Estimates for ideal, clean interfaces

We ran estimated r2SCAN+rVV10 on Cu$_2$SnTe$_3$(101) (Imm2)/BaMg$_2$Sb$_2$(0001) (P$\bar{3}$m1) (remark: this method failed a lab check: work of separation) and found that its work of separation is 0.6 J/m².
We ran estimated r2SCAN+rVV10 on LaCuOS(102) (P4/nmm)/GeSe(100) (Pnma) and found that its work of separation is 0.7 J/m².
We ran estimated r2SCAN+rVV10 on P63/mmc Mo2GaC(0001) on I4/mcm Hf2Ge(101) and found that its work of separation is 4.4 J/m².
When the CuAu(101)–NbSi$_2$(11$\bar{2}$1) interface is calculated with estimated r2SCAN+rVV10 (remark: this method has passed no lab check, and failed one on pairs that react), the work of separation is 2.8 J/m².
We ran estimated r2SCAN+rVV10 on Pm-3m ZrIr3(111) on Pm-3m LaPb3(110) and found that its work of separation is 2.8 J/m².
When Co$_3$O$_4$(100) (Fd$\bar{3}$m)/VFeSb(100) (F$\bar{4}$3m) is calculated with estimated r2SCAN+rVV10, the work of separation is 3.9 J/m².
We ran estimated r2SCAN+rVV10 on Er(10$\bar{1}$0) (P6$_3$/mmc)/HgIn(10$\bar{1}$4) (R$\bar{3}$m) and found that its work of separation is 2.5 J/m².
We ran estimated r2SCAN+rVV10 on Sr(111) on Sn-ended Zr2SnC(0001) (211 MAX structure) (remark: this method has passed no lab check, and failed one on pairs that react) and found that its work of separation is 2.1 J/m².
When Pt(100) (Fm$\bar{3}$m)/AgCl(100) (Fm$\bar{3}$m) is calculated with estimated r2SCAN+rVV10 (remark: this method failed a lab check: work of separation), the work of separation is 1.6 J/m².
When Pm-3m PrMg(100) on I4/mcm SrS2(100) is calculated with estimated r2SCAN+rVV10 (remark: this method failed a lab check: work of separation), the work of separation is 2.8 J/m².
When the NiAl(110)–ZrC(110) interface is calculated with estimated r2SCAN+rVV10 (remark: this method has passed no lab check, and failed one on pairs that react), the work of separation is 3.5 J/m².
When the Ca(001)–TiAl-terminated Ti$_3$AlC(001) interface is calculated with estimated r2SCAN+rVV10 (remark: this method has passed no lab check, and failed one on pairs that react), the work of separation is 1.5 J/m².
We ran estimated r2SCAN+rVV10 on the CoAl(110)–Si-terminated V$_3$Si(111) interface (remark: this method has passed no lab check, and failed one on pairs that react) and found that its work of separation is 3.7 J/m².
We ran estimated r2SCAN+rVV10 on Ru(10$\bar{1}$1) (P6$_3$/mmc)/NaTmS$_2$(10$\bar{1}$4) (R$\bar{3}$m) (remark: this method failed a lab check: work of separation) and found that its work of separation is 2 J/m².
We ran estimated r2SCAN+rVV10 on SrO(100) (Fm$\bar{3}$m)/NdSF(001) (P4/nmm) and found that its work of separation is 0.5 J/m².
We ran estimated r2SCAN+rVV10 on P-3m1 La2O2Se(0001) on P-3m1 SrMg2N2(10-11) and found that its work of separation is 0.7 J/m².
We ran estimated r2SCAN+rVV10 on NbTe$_4$(100) (P4/mcc)/Mo$_2$N(001) (I4$_1$/amd) and found that its work of separation is 1.6 J/m².
When Co$_2$MnSi(110) (Fm$\bar{3}$m)/Pt$_2$Si(112) (I4/mmm) is calculated with estimated r2SCAN+rVV10, the work of separation is 4 J/m².
We ran estimated r2SCAN+rVV10 on SrTl(111) (Pm$\bar{3}$m)/LaRhO$_3$(110) (Pnma) (remark: this method failed a lab check: work of separation) and found that its work of separation is 2.6 J/m².
We ran estimated r2SCAN+rVV10 on the Hf(0001)–KBr(110) interface (remark: this method failed a lab check: a work of adhesion's change between two substrates) and found that its work of separation is 0.7 J/m².
When BaSiF$_6$(10$\bar{1}$0) (R$\bar{3}$m)/BN(100) (F$\bar{4}$3m) is calculated with estimated r2SCAN+rVV10, the work of separation is 0.6 J/m².
We ran estimated r2SCAN+rVV10 on Fm-3m Li3Sb(100) on Pmn21 Te2SO7(010) and found that its work of separation is 1.2 J/m².
We ran estimated r2SCAN+rVV10 on YB$_4$(100) (P4/mbm)/PdGe(011) (Pnma) and found that its work of separation is 2.2 J/m².
When the Zr(0001)–B-terminated TaB$_2$(0001) interface is calculated with estimated r2SCAN+rVV10 (remark: this method has passed no lab check, and failed one on pairs that react), the work of separation is 6.6 J/m².
We ran estimated r2SCAN+rVV10 on Fm-3m Co2MnGa(100) on P21/c Pb2O3(10-1) (remark: this method failed a lab check: work of separation) and found that its work of separation is 3.1 J/m².
We ran estimated r2SCAN+rVV10 on B$_{13}$C$_2$(0001) (R$\bar{3}$m)/BaAg$_5$(0001) (P6/mmm) and found that its work of separation is 2.5 J/m².
We ran estimated r2SCAN+rVV10 on YZn(110) (Pm$\bar{3}$m)/MgCu$_2$(100) (Fd$\bar{3}$m) and found that its work of separation is 2.6 J/m².
When R-3c TeO3(01-12) on Pnma ScAlO3(001) is calculated with estimated r2SCAN+rVV10, the work of separation is 2.8 J/m².
We ran estimated r2SCAN+rVV10 on I41/amd Mo2N(001) on P42/mnm CrO2(110) and found that its work of separation is 2.5 J/m².
We ran estimated r2SCAN+rVV10 on Hf$_2$Si(101) (I4/mcm)/Na(100) (Im$\bar{3}$m) and found that its work of separation is 1 J/m².
We ran estimated r2SCAN+rVV10 on YAg(111) (Pm$\bar{3}$m)/Bi$_2$Te$_3$(0001) (R$\bar{3}$m) (remark: this method failed a lab check: work of separation) and found that its work of separation is 2.3 J/m².
We ran estimated r2SCAN+rVV10 on P4/mmm NbIr(110) on Pm-3m HoMg(100) and found that its work of separation is 3.5 J/m².